- Cs2Te4O9 in P2_1/c, monoclinic: ML-r²SCAN shifted to the HSE06 gap birefringence at long wavelengths 0.073
- SrCaP2 in P-62m, Te on P's site: ML-r²SCAN+rVV10 with HSE06 band edges (remark: further charges may be stable) transition level below conduction band (+1/0) 0.74 eV
- Ca6InIrRh in P-3m1: ML-r2SCAN magnetisation 0.024 T
- ordered Rb0.25Cs0.25Na0.5Li3SiO4 in I4/m, tetragonal: ML-r²SCAN with spin–orbit coupling valence spin splitting coefficient α 0.0000 eV Å
- Hf6FeAl2 in P-62m, hexagonal: ML-r2SCAN lowest plasma frequency 1.81 eV
- Mg3Cr9Fe9O40 in P2_1/m, monoclinic: ML-r²SCAN+U and HSE06 total infrared intensity 40429 km/mol
- Pnma Ru2Si (001) with a Pm-3m LaCd (111) overlayer: ML-r²SCAN+rVV10 contact potential -1.80 eV
- MgGa5CuHgS10 in P3m1, at 300 K: ML-r2SCAN lattice thermal conductivity in 100 nm grains 2.20 W/(m K)
- Mn3RhSe4 in P-43m, cubic: ML-r2SCAN magnetisation 0.400 T
- UV4N in C2/c, monoclinic: ML-r2SCAN elastic constant (C11) 274 GPa
- SrLaInSe4 in P2_1/m, monoclinic: ML-r²SCAN+rVV10 predicted least direct gap 1.48 eV
- AcZn2Bi2 in Cmcm, orthorhombic: ML-r²SCAN+rVV10 reflectance (dip in reflectance) 54.6 %
- non-crystalline 78.6Al2O3·14.3SiO2·7.1CaO: ML-r²SCAN+rVV10 (remark: a learned potential made the glass) mean bond length 1.829 Å
- SrTa6Te8 in R-3, rhombohedral: ML-r2SCAN colour CIELAB (L*) 69.7
- FeHf6Ta7Ge7 in Imm2, orthorhombic, neutral point defect V(Hf): ML-r2SCAN change of the net moment by a vacancy 0.014 μB
- Ba2AgAu6Si in I4mm, tetragonal: ML-r2SCAN resistivity times mean free path 21.7 ×10⁻¹⁶ Ω m²
- Sm3WZn2 in P4/mmm, tetragonal: ML-r2SCAN volume 23.4 Å³/atom
- Sr6Tc2ON in Fm-3m, cubic: ML-r²SCAN+rVV10 transverse sound speed 2.46 km/s
- BaAgAu in Pnma, orthorhombic: ML-r2SCAN states at the Fermi level 0.312 per eV per atom
- RbAgGeF6 in P-31c, trigonal: ML-r2SCAN distance to the next valence band 0.000 eV
- Zn7Zr in Fm-3m, cubic: ML-r2SCAN transverse sound speed 2.01 km/s
- Sc3Mg2Pt2 in C2/m: ML-r2SCAN resistivity times mean free path along worst axis 26.5 ×10⁻¹⁶ Ω m²
- Sc4N2AsTe in P-6m2, hexagonal: ML-r2SCAN states at Fermi level 0.351 per eV per atom
- Ru5AuGa6 in Immm, orthorhombic: ML-r2SCAN least unscreened plasma energy over polarisations 3.76 eV